{"compound": "Ge1 O8 Te3", "space_group": "Ia-3", "system": "Ge_{Te}", "method": "ML-HSE06 hybrid DFT", "remark": "further charges may be stable", "transition level above valence band (0/-1) [eV]": 2.63}
{"compound": "HfNi5B2", "space_group": "Immm", "system": "(211) surface", "method": "ML-r2SCAN meta-GGA", "surface energy [J/m²]": 2.42}
{"compound": "strontium-carbon-hydrogen glass (6 at.% Sr, 64 at.% C and 30 at.% H, mass density 1.723 g cm⁻³)", "method": "ML-r2SCAN+rVV10", "remark": "a learned potential made the glass", "Young's modulus [GPa]": 86}
{"compound": "hexagonal Sc5Ge3(0001)/C40 TaGe2(0001) stack", "method": "ML-r2SCAN+rVV10", "remark": "this method failed a lab check", "work of separation [J/m²]": 3.12}
{"compound": "tetragonal YSi2(103)/orthorhombic ScAlO3(100) Schottky contact", "method": "ML-r2SCAN+rVV10 with HSE06 band edges", "remark": "this method failed a lab check", "electron barrier [eV]": 2.19}
{"compound": "Ag15 Ca1 Hf21 Sn1 Sr1(001) surface", "space_group": "Amm2", "method": "ML-r2SCAN meta-GGA", "surface energy [J/m²]": 0.66}
{"compound": "Pt3Mn–a-ZrO2 interface", "method": "ML-r2SCAN meta-GGA", "remark": "a learned potential made the glass; this method failed a lab check", "effective work function [eV]": 4.91}
{"compound": "Sr2MgAu3", "space_group": "Cm", "method": "ML-r2SCAN meta-GGA", "energy of formation [eV per atom]": -0.73}
{"compound": "amorphous Fe63W19Rh11C7", "method": "ML-r2SCAN meta-GGA", "remark": "a learned potential made the glass; the modulus is about 15% above a fully relaxed glass's", "Young's modulus [GPa]": 156}
{"compound": "Al5 In1 Ta6", "space_group": "Immm", "method": "ML-r2SCAN meta-GGA", "bulk modulus [GPa]": 165}
{"compound": "tetragonal TaO2(100)/hexagonal MoSe2(0001) Schottky contact", "method": "ML-r2SCAN+rVV10 with HSE06 band edges", "remark": "this method failed a lab check", "electron barrier [eV]": 0.58}
{"compound": "Ca4Al9Ir5Ru", "space_group": "P4/mmm", "method": "ML-r2SCAN meta-GGA", "plasma frequency [eV]": 3.48}
{"compound": "As4 Cs3 Ir4(601) surface", "space_group": "C2/m", "method": "ML-r2SCAN meta-GGA", "work function [eV]": 2.55}
{"compound": "orthorhombic HfSi2(021)/hexagonal CaIn2P2(0001) Schottky contact", "method": "ML-r2SCAN+rVV10 with HSE06 band edges", "remark": "this method failed a lab check", "electron barrier [eV]": 1.04}
{"compound": "Ni3 Pd4 Zn1(10-10) surface", "space_group": "P-31m", "method": "ML-r2SCAN+rVV10", "work function [eV]": 4.74}
{"compound": "Ce1 Li1 S4 Sc1", "space_group": "Imma", "method": "ML-r2SCAN+rVV10", "hole mass [m_e]": 1.37}
{"compound": "Ti4Sb3Se", "space_group": "R-3m", "system": "(01-15) surface", "method": "ML-r2SCAN meta-GGA", "surface energy [J/m²]": 0.82}
{"compound": "K/InAlAs2(001)", "method": "ML-r2SCAN meta-GGA", "interface energy [J/m²]": -0.29}
{"compound": "In0.6875Al0.3125P/In0.25Al0.75As0.5625Sb0.4375 on InP(001)", "method": "ML-HSE06 + SOC", "remark": "this method failed a lab check", "electron barrier from the first layer into the second [eV]": 0.29}
{"compound": "Nb3 O1(110) surface", "space_group": "P42/nbc", "method": "ML-r2SCAN meta-GGA", "surface energy [J/m²]": 2.04}
{"compound": "N9 Sr3 V2 Zr1", "space_group": "P21", "method": "ML-r2SCAN+U", "remark": "without LO-TO splitting", "top optical phonon [cm⁻¹]": 1320}
{"compound": "Ga5 Sb3 Se3", "space_group": "Pmm2", "method": "ML-HSE06 with spin-orbit coupling", "predicted band gap [eV]": 0.75}
{"compound": "K2 Li1 Pa1 S4", "space_group": "P2/m", "method": "ML-HSE06 hybrid DFT", "predicted band gap [eV]": 2.74}
{"compound": "CoAl", "space_group": "Pm-3m", "system": "(100) surface", "method": "ML-RPBE", "adsorption energy of O by RPBE [eV]": -1.11}